{"formula": "amorphous Si0.79Al0.17B0.04O1.9", "xc": "ML-r²SCAN+rVV10", "remark": "a learned potential made the glass", "Young's modulus [GPa]": 70}
{"formula": "amorphous Ga0.52Si0.15Se0.33", "xc": "ML-r²SCAN+rVV10", "remark": "a learned potential made the glass", "Young's modulus [GPa]": 65}
{"formula": "amorphous Ba96H4 at 2.286 g/cm³", "xc": "ML-r²SCAN+rVV10", "remark": "a learned potential made the glass", "Young's modulus [GPa]": 22}
{"formula": "Nb0.36Fe0.29Co0.28Zr0.07 glass", "xc": "ML-DFT-r2SCAN", "remark": "a learned potential made the glass; the modulus is about 15% above a fully relaxed glass's", "Young's modulus [GPa]": 127}
{"formula": "Fe0.72Nb0.06Cr0.06B0.16 glass", "xc": "ML-DFT-r2SCAN", "remark": "a learned potential made the glass; the modulus is about 15% above a fully relaxed glass's", "Young's modulus [GPa]": 160}
{"formula": "amorphous Li63Si15Hf13Zn9 oxide", "xc": "ML-r²SCAN+rVV10", "remark": "a learned potential made the glass", "Young's modulus [GPa]": 87}
{"formula": "amorphous Al0.88Ca0.07B0.05O1.47", "xc": "ML-r²SCAN+rVV10", "remark": "a learned potential made the glass", "Young's modulus [GPa]": 143}
{"formula": "amorphous Ta0.59Si0.25Ti0.09Ga0.07O2.26", "xc": "ML-r²SCAN+rVV10", "remark": "a learned potential made the glass", "Young's modulus [GPa]": 82}